NiMn(PO$_{4}$)$_{2}$ (R3) was studied in ML-r²SCAN+U, where its elastic stiffness C33 equals 215 GPa.